Machine-learning estimates, not calculations

Task: estimate the ML-estimated HSE06 result for a complex of an interstitial Ni atom and the O monovacancy at nearest-neighbour separation in rutile SnO2.
Answer: binding energy, neutral complex from neutral partners 0.9 eV

Task: estimate the estimated HSE06 result for a nearest-neighbor pair of Te replacing an O atom and substitutional Ga on the Sn sublattice in romarchite (SnO).
Answer: Fermi-level-dependent binding energy at mid-gap 0.41 eV

Task: estimate the surrogate HSE06 result for C on P's site next to Ni on In's site in zinc-blende InP (F-43m) (remark: shallow levels aren't counted).
Answer: transition level for -1/-2 relative to the VBM 0.84 eV

Task: estimate the ML-predicted HSE06 result for La on Mo's site next to Zn on Mo's site in molybdenite (MoS2) (P63/mmc).
Answer: binding energy in the neutral charge state 1.3 eV

Q: What does ML-predicted HSE06 give for the nearest-neighbour pair of Ta on the Hf sublattice and Ti occupying one Hf site in monoclinic HfO2?
A: The binding energy (attraction positive) for Ta_Hf(0) + Ti_Hf(-1) → Ta_Hf–Ti_Hf(-1) is 0.12 eV.

Task: estimate the estimated HSE06 result for the F_O-Na_Hf pair in Hf0.5Zr0.5O2 in hafnia's polar orthorhombic form, with Hf and Zr in alternate (001) planes (remark: shallow levels aren't counted).
Answer: +2/+1 thermodynamic level (from VBM) 0.5 eV

Q: What does ML-HSE06 give for hafnium in place of one aluminum atom paired with a manganese atom occupying an aluminum site in α-Al2O3?
A: The neutral binding energy is 4.21 eV.

Task: estimate the ML-HSE06 result for the Ga_Ti-Ge_Ti pair in anatase TiO2 (remark: shallow levels aren't counted).
Answer: transition level above valence band (+1/0) 0.7 eV

Q: What does estimated hybrid DFT (HSE06) give for a pair made of the vanadium interstitial and the Co interstitial in cubic boron arsenide?
A: The binding energy Eb for Co_i[+] + vanadium_i[0] → (Co_i-vanadium_i)[+] (positive means attraction) is 0.62 eV.

Task: estimate the estimated HSE06 result for mobile interstitial N in the -3 charge state in MgO (Fm-3m) (rock-salt).
Answer: migration barrier 2.09 eV

Task: estimate the ML-estimated HSE06 result for F on O's site next to interstitial K in quartz (SiO2) (P3221).
Answer: binding energy (positive if they attract) (F_O(+1) + K_i(+1) → F_O–K_i(+2)) -0.86 eV

Q: What does ML-predicted r2SCAN give for tin migration by the interstitial mechanism in Cu2O (Pn-3m) (cuprite, charge +4)?
A: The kinetic barrier to long-range diffusion is 1.04 eV.